{"compound": "MgSc2HfTe6", "space_group": "Fdd2", "system": "(021) surface", "method": "ML-r2SCAN+rVV10", "ionisation energy [eV]": 5.37}
{"compound": "magnesium sulfide(10-10) slab", "space_group": "No. 186", "method": "ML-DFT-r2SCAN", "ionisation energy [eV]": 6.63}
{"compound": "V2Gd2O2Se3(01-12) slab", "space_group": "No. 166", "method": "ML-DFT-r2SCAN", "ionisation energy [eV]": 3.86}
{"compound": "SnAg2BaS4(001) slab", "space_group": "No. 121", "method": "ML-r2SCAN+rVV10", "ionisation energy [eV]": 5.49}
{"compound": "Ca2CuHgO4", "space_group": "P4/mmm", "system": "(112) surface", "method": "ML-DFT-r2SCAN", "ionisation energy [eV]": 4.68}
{"compound": "C4H7AgN2O3(130) slab", "space_group": "No. 20", "method": "ML-r2SCAN+rVV10", "ionisation energy [eV]": 5.39}
{"compound": "ordered BiTe0.5S2.5(101) slab", "space_group": "No. 59", "method": "ML-r2SCAN+rVV10", "ionisation energy [eV]": 5.88}
{"compound": "C6H7BrN2O3Pb(100) slab", "space_group": "No. 14", "method": "ML-DFT-r2SCAN", "ionisation energy [eV]": 6.17}
{"compound": "Sr2Ba3Si2N6(100) slab", "space_group": "No. 15", "method": "ML-DFT-r2SCAN", "ionisation energy [eV]": 1.61}
{"compound": "K2RbP(110) slab", "space_group": "No. 225", "method": "ML-DFT-r2SCAN", "ionisation energy [eV]": 1.98}
{"compound": "thorium titanate(100) slab", "space_group": "No. 51", "method": "ML-DFT-r2SCAN", "ionisation energy [eV]": 6.97}
{"compound": "HfLi2Rb2O4(001) slab", "space_group": "No. 64", "method": "ML-DFT-r2SCAN", "ionisation energy [eV]": 4.06}
{"compound": "Zn8Ga2O11", "space_group": "P-3m1", "system": "(0001) surface", "method": "ML-DFT-r2SCAN", "ionisation energy [eV]": 6.07}
{"compound": "ZnY2GeO6(100) slab", "space_group": "No. 14", "method": "ML-DFT-r2SCAN", "ionisation energy [eV]": 6.23}
{"compound": "HgAg2GeTe2S2(10-12) slab", "space_group": "No. 152", "method": "ML-DFT-r2SCAN", "ionisation energy [eV]": 5.35}
{"compound": "Al2GaScO6(001) slab", "space_group": "No. 8", "method": "ML-DFT-r2SCAN", "ionisation energy [eV]": 7.37}
{"compound": "AgSrCuGeSe4", "space_group": "I-4", "system": "(100) surface", "method": "ML-r2SCAN+rVV10", "ionisation energy [eV]": 5.09}
{"compound": "K3BrCl2", "space_group": "Immm", "system": "(112) surface", "method": "ML-DFT-r2SCAN", "ionisation energy [eV]": 6.18}
{"compound": "gadolinium oxide(201) slab", "space_group": "No. 12", "method": "ML-DFT-PBEsol", "ionisation energy [eV]": 5.78}
{"compound": "GaIn2As3(100) slab", "space_group": "No. 36", "method": "ML-r2SCAN+rVV10", "ionisation energy [eV]": 5.21}
{"compound": "TiGe7O16", "space_group": "Immm", "system": "(103) surface", "method": "ML-DFT-r2SCAN", "ionisation energy [eV]": 7.99}
{"compound": "K2As4S7(110) slab", "space_group": "No. 15", "method": "ML-r2SCAN+rVV10", "ionisation energy [eV]": 5.17}
{"compound": "SnAl4Rb2Te8(100) slab", "space_group": "No. 5", "method": "ML-DFT-r2SCAN", "ionisation energy [eV]": 4.85}
{"compound": "W3Sr2O8(010) slab", "space_group": "No. 2", "method": "ML-r2SCAN+U+rVV10", "ionisation energy [eV]": 3.70}
{"compound": "Rb4AuOI", "space_group": "Cmcm", "system": "(010) surface", "method": "ML-DFT-r2SCAN", "ionisation energy [eV]": 2.78}
{"compound": "Cs4TiSnO6", "space_group": "Cmcm", "system": "(111) surface", "method": "ML-r2SCAN+rVV10", "ionisation energy [eV]": 3.39}
{"compound": "ordered Sc0.75Ga0.25N(01-18) slab", "space_group": "No. 166", "method": "ML-DFT-r2SCAN", "ionisation energy [eV]": 3.93}
{"compound": "Sr4Sb6O19", "space_group": "I23", "system": "(110) surface", "method": "ML-r2SCAN+rVV10", "ionisation energy [eV]": 5.82}
{"compound": "Sn4Zr5Sr9N18(110) slab", "space_group": "No. 12", "method": "ML-r2SCAN+rVV10", "ionisation energy [eV]": 3.42}
{"compound": "Be4ZnTe5(001) slab", "space_group": "No. 4", "method": "ML-r2SCAN+rVV10", "ionisation energy [eV]": 5.58}
{"compound": "C2H5N3S2(001) slab", "space_group": "No. 14", "method": "ML-DFT-r2SCAN", "ionisation energy [eV]": 5.75}
{"compound": "YKP2Se6(110) slab", "space_group": "No. 19", "method": "ML-r2SCAN+rVV10", "ionisation energy [eV]": 5.38}